Approximate values: calculated results with some random noise added.

Estimated segregation energy at the most favorable site for Ta in Pd at 600 K (approximate r2SCAN): about 0.06 eV.
With approximate HSE06+SOC, the ΔΦBn for B substituting for Si in plane 3 (site 2, 4 Si neighbors) at the a-Ti0.50Si0.50/Si interface, sample 26 is 0.44 eV.
The table lists the approximate HSE06 (2-/0) thermodynamic transition level above the valence band edge for the Ge–Ca complex (Ge_Zr–Ca_Zr) in monoclinic ZrO2 (remark: the host may rearrange around Ca_Zr–Ge_Zr(0)) as about 1.45 eV.
The approximate r2SCAN functional places the (-/0) thermodynamic transition level above the valence band edge for the H–C complex (H_i–C_i) in 4H-SiC (P63mc) at about 2.22 eV.
The approximate r2SCAN (VASP, unrelaxed, k points: 2) prediction for the ΔΦBn of gallium replacing silicon at site 4 (surrounded by 2 Co and 3 Si) in atomic plane 2 of sample 1 of an amorphous Co0.50Si0.50 contact on silicon is 0.10 eV.
In this work, the max. ETS over solute jumps for diffusion of B-site Be via B vacancies in zinc-blende BAs (F-43m, net charge -4) (remark: The guest and the vacancy have formal charges of one sign, so they may repel, and be kept together only by the definition; In r2SCAN a form with the empty site further from the guest, or the host further rearranged, lies up to 0.3 eV below the lowest compact form; The r2SCAN search in 216 sites also met a path whose top is at only about 3.1 eV) at the approximate HSE06 level is 1.86 eV.
Next is the Y–Y complex (Y_Zr–Y_Zr) in ordered Hf0.5Zr0.5O2 (Pc, an ordered alloy), where approximate HSE06 puts the E_bind (neutral pair from neutral constituents, energy cost of separating the pair) at 0.9 eV.
For the work per unit area to separate the interface without relaxation of the interface between largely disordered Y3Ni and amorphous ZrO2, with 2 O/nm² at the interface (remark: a learned potential made the glass), approximate r2SCAN yields about 5.03 J/m².
Using approximate HSE06, we find that the (2-/0) thermodynamic transition level above the valence band edge for the H–B complex (H_i–B_Si) in quartz (SiO2) (P3221) (remark: B_Si–H_i(-2) is lower with its parts further apart; the host may rearrange around B_Si–H_i(-2)) is 6.6 eV.
Approximate r2SCAN (VASP, on a learned potential's structure, grain ang: 14, mesh ang: 32, relaxed ang: 10) mean segregation energy ΔE_seg per point defect for a (11-21) grain boundary in ruthenium with sulfur occupying interstitial position 1: -1.05 eV.
Approximate r2SCAN+rVV10 with HSE06 band edges | a SrFI/PtS2 heterobilayer (remark: this method failed a lab check: barrier for holes) | ΔEv (PtS2 relative to SrFI) | about 0.6 eV
With the approximate HSE06 functional, the metastable (2-/-) thermodynamic transition level below the conduction band edge for the Ge–Ge complex (Ge_La–Ge_La) in hexagonal La2O3 (P-3m1) works out to about 2.7 eV.
Next is Si in place of Ge at the interface of GaAs on Ge(110) (1.46×10¹⁴ per cm²), where approximate r2SCAN puts the shift in band alignment of GaAs with respect to germanium at about -0.04 eV.
The ΔEc (GaGeTe relative to GaS) obtained with approximate r2SCAN+rVV10 with HSE06 band edges for a GaGeTe/GaS heterobilayer is about 0.03 eV.
Q: What is the approximate HSE06 (-/0) thermodynamic transition level above the valence band edge for the Cl–Cl complex (Cl_O–Cl_O) in sapphire (Al2O3) (remark: at or just beyond a band edge in HSE06)? A: about 8.27 eV.
With exchange and correlation described by approximate HSE06, the (3-/-) thermodynamic transition level below the conduction band edge for the vacancy–S complex (V_Ga–S_O) in monoclinic Ga2O3 (remark: S_O–v_Ga can rearrange into a lower defect) is 1.5 eV.
In the case of antimony substituted for germanium or silicon at the interface of Si0.75Ge0.25 grown on Si(001) (1.69×10¹⁴ per cm²) (remark: the alloy is an ordered stand-in), the energy of segregation to the interface from within Si0.75Ge0.25 from approximate r2SCAN is 0.06 eV.
Property: metastable (+/2+) thermodynamic transition level above the valence band edge; system: S on O's site next to Ti on Hf's site in monoclinic HfO2 (P21/c); approximate HSE06 value: about 2.54 eV.
